{"formula": "intermetallic BaLa2Rh", "sg": "P4/mmm", "xc": "ML-r²SCAN", "Im ε_inter at ħω = 5 eV": 4.37}
{"formula": "strontium nickel scandium oxide Sr4NiSc3O12", "sg": "Im-3m", "xc": "ML-r²SCAN+U", "ε″(633 nm)": 2.4}
{"formula": "intermetallic CaMg9Y2", "sg": "I41/amd", "xc": "ML-r²SCAN", "position of the lowest plasmon resonance [eV]": 10.8}
{"formula": "intermetallic Sc3Ir2Zn3", "sg": "P-62m", "xc": "ML-r²SCAN", "ω_p,max [eV]": 4.67}
{"formula": "Mg6RhSb2", "sg": "P-62m", "xc": "ML-r²SCAN+rVV10", "SOC-corrected cohesive energy [eV atom⁻¹]": 2.83}
{"formula": "D03 Fe3Si(100)/cubic SrS(100) contact", "xc": "ML-r²SCAN+rVV10 with HSE06 band edges", "remark": "this method failed a lab check", "barrier height Φ_Bp [eV]": 2.80}
{"formula": "RbSiNbO5", "sg": "C2/c", "xc": "ML-r²SCAN + SOC", "linear spin-splitting coefficient of the conduction band [eV Å]": 0.0000}
{"formula": "calcium nickel copper antimonide Ca3Ni2Cu2Sb4", "sg": "P-3m1", "xc": "ML-r²SCAN", "density of states at the Fermi level with spin-orbit coupling [per eV per atom]": 0.430}
{"formula": "Sc3SbO7", "sg": "Cmcm", "xc": "ML-HSE06 + SOC", "density of states effective mass of holes [mₑ]": 1.73}
{"formula": "scandium titanium beryllium sulfide Sc6Ti4BeS14", "sg": "Fm-3m", "xc": "ML-r²SCAN", "remark": "probably metallic, and in good metals electrons carry most of the heat", "minimal lattice thermal conductivity (k_min) [W m⁻¹ K⁻¹]": 1.07}
{"formula": "NaCoF4", "sg": "P21/c", "xc": "ML-r²SCAN+U", "estimated logarithmic volume derivative of the minimum direct bandgap [eV]": 0.24}
{"formula": "Ca3AsBr3", "sg": "Pm-3m", "xc": "ML-r²SCAN+rVV10 and r²SCAN", "binding energy of the electron polaron [meV]": 55}